Machine-learning estimates, not calculations

GaN, P substituting for Ga paired with O substituting for N (P_Ga–O_N)
functional: surrogate HSE
binding energy for p-type limit, EF = Ev (positive if bound): -1.45 eV

ZnO, Zn-vacancy-assisted migration of Zn-site Y, charge state -1
functional: ML-r²SCAN
migration barrier: 1.31 eV

SiC [F-43m], Moᵢ migration, 3C, charge state +4
functional: ML-predicted HSE
migration barrier: 3.01 eV

molybdenite (MoS₂) [P6₃/mmc], vanadium at an interstitial site paired with Be substituting for Mo
functional: estimated HSE
binding energy for n-type limit, EF = Ec (positive if bound): 2.34 eV

bixbyite In₂O₃, H at an interstitial site paired with Te substituting for O (Hᵢ–Te_O)
functional: estimated HSE
binding energy for neutral defects (positive if bound): 0.24 eV

monoclinic ZrO₂, I substituting for O paired with B substituting for Zr (I_O–B_Zr)
functional: ML-predicted HSE
binding energy for B_Zr⁻ + I_O⁺ -> (B_Zr–I_O)⁰ (positive if bound): 2.3 eV

m-HfO₂, N at an interstitial site paired with Li substituting for Hf (Nᵢ–Li_Hf)
functional: ML-estimated HSE
remark: shallow levels aren't counted
trap level Et − Ev (2−/4−): 3.72 eV

hexagonal La₂O₃ [P-3m1], Sn substituting for La paired with Si substituting for O (Sn_La–Si_O)
functional: ML-estimated HSE
remark: shallow levels aren't counted
trap level Et − Ev (+/0): 3.33 eV

diamond (C), H at an interstitial site paired with F at an interstitial site (Hᵢ–Fᵢ)
functional: ML-predicted HSE
remark: shallow levels aren't counted
trap level Et − Ev (0/−): 3.65 eV

diamond cubic Si [Fd-3m], P on Si's site next to interstitial C
functional: ML-estimated HSE
binding energy for P_Si⁺ + Cᵢ⁻ + e⁻ -> (P_Si–Cᵢ)⁻ (positive if bound): 1.11 eV

α-quartz GeO2 [P3121], Al on Ge's site next to Ca on Ge's site
functional: ML-estimated HSE
binding energy for Al_Ge⁻ + Ca_Ge⁰ -> (Al_Ge–Ca_Ge)⁻ (positive if bound): 0.91 eV

GaSb, Be at an interstitial site paired with Ti substituting for Ga (Beᵢ–Ti_Ga)
functional: ML-predicted HSE
binding energy for Ti_Ga⁺ + Beᵢ²⁺ -> (Ti_Ga–Beᵢ)³⁺ (positive if bound): -0.44 eV

InP, Na at an interstitial site paired with F substituting for P (Naᵢ–F_P)
functional: ML-estimated HSE
binding energy for p-type limit, EF = Ev (positive if bound): -0.48 eV

cuprite (Cu₂O), Zr substituting for Cu paired with S substituting for O (Zr_Cu–S_O)
functional: ML-predicted HSE
remark: shallow levels aren't counted
trap level Et − Ev (+/0): 1.63 eV

2H-WSe₂ [P6₃/mmc], Mo substituting for W paired with B substituting for W (Mo_W–B_W)
functional: surrogate HSE
remark: shallow levels aren't counted
trap level Et − Ev (−/2−): 0.71 eV

zinc-blende SiGe, P substituting for Si paired with In substituting for Si (P_Si–In_Si), ordered alloy structure
functional: ML-predicted HSE
binding energy for EF = Ev + Eg/2 (positive if bound): 0.33 eV